Estimates from a network trained on simulations for real and hypothetical materials

crystal & symmetry & theory & bulk modulus [GPa] \\
\hline
PtNiMg2Zr8 & P63mc & ML-DFT (r2SCAN) & 96 \\
NbTaZn & I4mm & ML-DFT (r2SCAN) & 164 \\
Ga3Pt4MgBa2 & P-4m2 & ML-DFT (r2SCAN) & 86 \\
AlY2Si2N5 & C2/c & ML-DFT (r2SCAN) & 178 \\
Ti2ReNi2S & Cmcm & ML-DFT (r2SCAN) & 200 \\
BeGd2CI3N3 & P-1 & ML-DFT (r2SCAN) & 21.7 \\
SnSc3C & Pm-3m & ML-DFT (r2SCAN) & 108 \\
RhCa8 & R-3 & ML-DFT (r2SCAN) & 19.6 \\